# Approximate values from a learned model for materials that may not exist

## orthorhombic ZnSn2O5 (space group Cmcm), Li interstitial defect
ML-DD-RSH-CAM results
remark: further charges may be stable
(+/0) defect level above the top of the valence band: 4.30 eV

## tetragonal MnHg2AlSe4 (space group I-4), La substitutional on Hg
ML-DD-RSH-CAM results
remark: further charges may be stable
(+/0) defect level above the top of the valence band: 1.12 eV

## orthorhombic Cs18Li7Po2Sb7 (space group Immm), Zn substitutional on Po
ML-r2SCAN+rVV10 with HSE06 band edges results
remark: further charges may be stable
(+/0) defect level above the top of the valence band: 0.69 eV

## tetragonal MgGa2SiN4 (space group I-42m), Cr substitutional on Si
ML-r2SCAN with HSE06 band edges results
remark: further charges may be stable
(+/0) defect level above the top of the valence band: 1.79 eV